# Values estimated by a neural network

Compound & Symmetry & System & Functional & Remark & Result \\
\hline
Ba$_{2}$Mg(BO$_{3}$)$_{2}$ & R-3m, #166 & N$_{\mathrm{O}}$ & ML-r2SCAN with HSE06 band edges & further charges may be stable & (0/1-) CTL above the VBM 2.7 eV \\
Ir(001) on KCl(001) (rock salt structure) & - & - & ML-r2SCAN+rVV10 with HSE06 band edges & - & n-SBH 3.2 eV \\
Ca$_{5}$NiHfO$_{8}$ & Immm, #71 & (110) surface plane & ML-r2SCAN & - & surface formation energy 0.9 J m⁻² \\
Ta(110) on Ca-ended CaTiO3(010) (orthorhombic perovskite structure) & - & - & ML-r2SCAN+rVV10 with HSE06 band edges & - & n-SBH 0.1 eV \\
Rb$_{2}$RhO$_{4}$ & C2/m, #12 & - & ML-r2SCAN & - & electron effective mass 16 m_0 \\
GeCuAl & P-62m, #189 & - & ML-r2SCAN & - & room-temperature resistivity 15 uOhm cm \\
HfZr$_{4}$C & C2/c, #15 & (31-1) surface plane & ML-RPBE & - & DFT-RPBE adsorption energy E$_{ads}$ of H -1.1 eV \\
Sr$_{4}$V$_{3}$InB$_{8}$O$_{24}$ & P2/m, #10 & - & ML-PBEsol & - & predicted band gap E$_{g}$ 0.3 eV \\
PZT 50/50 (100) (I4mm) [perovskite (110)]/Mg$_{3}$NF$_{3}$(100) (Pm-3m) & - & - & ML-r2SCAN+rVV10 & this method failed a lab check & separation work 1.5 J m⁻² \\
Ca$_{2}$ZnMoO$_{6}$ & P2$_{1}$/m, #11 & - & ML-r2SCAN+U & - & shear modulus of elasticity 65 GPa \\
film of Li$_{2}$CeP$_{2}$(0001) (P-3m1) on lanthanum oxytelluride (101) (I4/mmm), fit 2 & - & - & ML-r2SCAN+rVV10 with HSE06 band edges & - & valence-band offset (Li$_{2}$CeP$_{2}$ minus La$_{2}$O$_{2}$Te) -0.1 eV \\
1L-PdS$_{2}$/titanium disulfide & - & - & ML-r2SCAN+rVV10 with HSE06 band edges & this method failed a lab check & n-SBH 1.6 eV \\
a-Si$_{0.864}$C$_{0.136}$:H (19 at.% H, density 2.323 g/cm³) & - & - & ML-r2SCAN+rVV10 & a learned potential made the glass & Young's modulus of elasticity 112 GPa \\
BaRa$_{2}$Sb$_{2}$ & P-3m1, #164 & (0001) surface plane, from the bulk band edges & ML-r2SCAN+rVV10 & - & ionization potential 2.3 eV \\
Hf$_{3}$Ir gate electrode on a-ZrO$_{2}$, with 7 interfacial O atoms per nm² & - & - & ML-r2SCAN & a learned potential made the glass & W$_{sep}$ (unrelaxed) 3.9 J m⁻² \\
Cs4AsS5 & C2/m & - & ML-r2SCAN+rVV10, quasi-harmonic to first order & - & r²SCAN orientation-averaged coefficient of linear thermal expansion at 300 K 30 ppm/°C \\